Task: estimate the ML-r2SCAN result for the Ga_Ge + Ge_Ga antisite pair in orthorhombic Ga<sub>10</sub>Al<sub>4</sub>Sr<sub>6</sub>Ba<sub>9</sub>Ge<sub>6</sub> in No. 38 (charge: 0).
Answer: energy to exchange two nearby atoms 0.13 eV

Task: estimate the ML-r2SCAN result for the Al_Pt + Pt_Al antisite pair in orthorhombic Pt<sub>3</sub>Al<sub>2</sub> in No. 71 (charge: 0).
Answer: energy to exchange two nearby atoms 1.74 eV

Q: What does ML-r2SCAN+U+rVV10 give for the Co_Cr + Cr_Co antisite pair in orthorhombic CrGdCoO<sub>6</sub> in No. 18 (charge: 0)?
A: The energy to exchange two nearby atoms is 0.86 eV.

Q: What does ML-r2SCAN give for the Ta_Sr + Sr_Ta antisite pair in orthorhombic Ta<sub>2</sub>Sr<sub>2</sub>O<sub>7</sub> in No. 36 (charge: 0)?
A: The energy to exchange two nearby atoms is 3.85 eV.

Task: estimate the ML-r2SCAN result for V/Hg site exchange in trigonal VHg<sub>3</sub>O<sub>4</sub> in No. 147 (charge: 0).
Answer: energy to exchange two nearby atoms 3.88 eV

Task: estimate the ML-r2SCAN+rVV10 result for the Se_Ra + Ra_Se antisite pair in monoclinic RaSe<sub>2</sub> in No. 15 (charge: 0).
Answer: energy to exchange two nearby atoms 4.13 eV

Task: estimate the ML-r2SCAN result for the Sn_Ca + Ca_Sn antisite pair in orthorhombic SnCa<sub>2</sub>O<sub>4</sub> in No. 64 (charge: 0).
Answer: energy to exchange two nearby atoms 2.44 eV

Task: estimate the ML-r2SCAN result for the As_Al + Al_As antisite pair in tetragonal ordered AlAs<sub>0.5</sub>P<sub>0.5</sub> in No. 122 (charge: 0).
Answer: energy to exchange two nearby atoms 3.24 eV